# Predictions of a model fitted to DFT for real and hypothetical materials (not first-principles results)

At the ML-r²SCAN, quasi-harmonic to first order level, MgTa2O6 (magnesium tantalate) [P-31m, trigonal] shows a direction-averaged linear expansion coefficient α_L(300 K) computed with the r2SCAN functional of 8.6 ×10⁻⁶ K⁻¹.

According to ML-DFT-HSE06, SrBa3O4 [Pm-3m, cubic] has a predicted band gap of 3.43 eV.

According to ML-DFT-r2SCAN, PdAgF5 [P-1] (at 300 K) has an isotopically pure κ_ph of 1.64 W m⁻¹ K⁻¹.

At the ML-DFT-r2SCAN level, non-crystalline H-B (48 at.% B, balance H, ρ = 1.769 g/cm³) (remark: a learned potential made the glass) shows a total dielectric constant (electronic + ionic) of 6.74.

At the ML-r²SCAN+rVV10 with HSE06 band edges level, the tetragonal germanium dioxide (100)/titanium dioxide (110) [P4_2/mnm] heterojunction, lattice match 3 shows a valence band step from TiO2 to GeO2 of -0.56 eV.

At the ML-r²SCAN+rVV10 level, the (0001) surface of LiCdZnS3 [P-3m1] shows a work function Φ of 6.63 eV.

At the ML-r²SCAN+U level, Hg2BaF6 [I4/mmm, tetragonal] shows an enthalpy of formation of -2.48 eV/atom.

At the ML-r²SCAN+rVV10 with HSE06 band edges level, monolayer PtTe2 on TaC(100) (remark: this method failed a lab check) shows an n-SBH of 0.53 eV.

According to ML-r²SCAN+rVV10, (CO)(ClF5)(CO3) [P-1] has an enthalpy of formation of -1.03 eV/atom.

At the ML-DFT-r2SCAN level, ZrNi2Si2 in contact with 3C-SiC (110) shows a γ_int of 2.47 J/m².

At the ML-DFT-r2SCAN level, Ca2Ga6B [P4/mmm] shows an elastic shear modulus of 36.2 GPa.

According to ML-DFT-r2SCAN, ZrAu2Zn6 [C2/m] has an enthalpy of formation of -0.24 eV/atom.

According to ML-HSE06 with spin–orbit coupling, the Al0.9375Ga0.0625As0.125Sb0.875/indium arsenide heterojunction on a (001) In0.875Al0.125As substrate (remark: this method failed a lab check) has a conduction band step from Al0.9375Ga0.0625As0.125Sb0.875 to InAs of -1.30 eV.

According to ML-DFT-r2SCAN, InPt2ScSr [I-4m2, tetragonal] has a predicted band gap of 0.00 eV.

According to ML-DFT-r2SCAN, the (110) surface of TcH2F2 [I2_13, cubic] has a surface energy per unit area of 0.33 J/m².

At the ML-r²SCAN with HSE06 band edges level, Ga-site Bi in GaLaTeO6 [P312, trigonal] (under the most favorable growth conditions for the defect) (remark: further charges may be stable) shows a formation energy for E_F in the middle of the band gap of 1.37 eV.

At the ML-r²SCAN with HSE06 band edges level, Sc-site Mg in InSc3S6 [R3, rhombohedral] (under the most favorable growth conditions for the defect) (remark: further charges may be stable) shows a formation energy for E_F in the middle of the band gap of 0.28 eV.

According to ML-HSE06+D3, PdBaS2 [P-6m2, hexagonal] has a predicted band gap of 1.25 eV.

According to ML-r²SCAN with HSE06 band edges, Cd-site In in TlCdN3O6 [R3, rhombohedral] (remark: further charges may be stable) has a (0/+) thermodynamic transition level above the valence band edge of 2.61 eV.

At the ML-r²SCAN, averaged at 300 K, over all directions level, Sr4Yb2SiGe2TeO17 [R3c] shows a mean hole effective mass m_h* of 14.0 m_e.

According to ML-DFT-r2SCAN, non-crystalline As0.46Te0.13Se0.41 (remark: a learned potential made the glass) has a total dielectric constant (electronic + ionic) of 14.1.

According to ML-DFT-HSE06, Mn3O2Y6 [P-1] has a predicted band gap of 0.00 eV.

According to ML-r²SCAN+rVV10, the (012) surface of Bi2Ba [P2_1/m, monoclinic] has a work function Φ of 3.40 eV.

According to ML-r²SCAN+rVV10, La6Co2Pd [P-31m] has a plasma frequency ω_p of 2.88 eV.

At the ML-r²SCAN+rVV10 level, Al2ScBr6 [P4_2/m, tetragonal] shows an enthalpy of formation of -1.35 eV/atom.

At the ML-DFT-r2SCAN level, Al2Gd2BaO7 [P2_1, monoclinic] shows a hole effective mass of 7.7 m_e.

At the ML-r²SCAN+rVV10 level, the cesium–antimony anti-site defect pair in CsSb2 [Cmce, orthorhombic] (charge: 0) shows an energy required to interchange two atoms on nearby lattice sites of 1.73 eV.

At the ML-r²SCAN with HSE06's shift level, amorphous La35Mg33Ni32 oxide (remark: a learned potential made the glass; this method failed a lab check) shows a predicted E_g (Tauc) of 4.19 eV.

According to ML-DFT-r2SCAN, the (10-1) surface of SnTi5Pr2 [C2, monoclinic] has a work function Φ of 3.15 eV.

According to ML-r²SCAN+U, Ni2Pd2Pt3PbO12 [Cmmm] has a bulk modulus K of 200 GPa.

According to ML-DFT-PBEsol, GaAlGe2Sb2Se2 [R3m, rhombohedral] has an elastic shear modulus of 19.2 GPa.

At the ML-r²SCAN+rVV10 level, a-SiO2-B2O3-K2O (16.2 mol% B2O3 and 8.8 mol% K2O, balance SiO2) (remark: a learned potential made the glass) shows a density of 2.13 g/cc.